Surrogate-model predictions

ML-predicted r2SCAN+rVV10 predicts that a Hf2Si(101) [I4/mcm]/YbPd(110) [Pm-3m] junction has a work of separation of 2.63 J/m². ML-predicted r2SCAN+rVV10 gives a Pt3Te4(0001) [R-3m]/W(110) [Im-3m] junction a work of separation of 2.15 J/m². ML-predicted r2SCAN+rVV10 gives a Mo(110) [Im-3m]/Fe3O4(100) [Fd-3m] junction a work of separation of 3.27 J/m². ML-predicted r2SCAN+rVV10 gives an Al(111) [Fm-3m]/V3Sb(100) [Pm-3n] junction a work of separation of 3.14 J/m². ML-predicted r2SCAN+rVV10 predicts that a Pd(100) [Fm-3m]/WN(0001) [P-6m2] junction has a work of separation of 5.3 J/m². ML-predicted r2SCAN+rVV10 gives an AgCoO2(10-10) [P63/mmc]/CuAlO2(01-12) [R-3m] junction a work of separation of 1.47 J/m². ML-predicted r2SCAN+rVV10 gives a TiSb2(101) [I4/mcm]/TiSi2(010) [Fddd] junction a work of separation of 1.99 J/m². ML-predicted r2SCAN+rVV10 gives a ScGe2(021) [Cmcm]/ZrC(100) [Fm-3m] junction a work of separation of 2.08 J/m².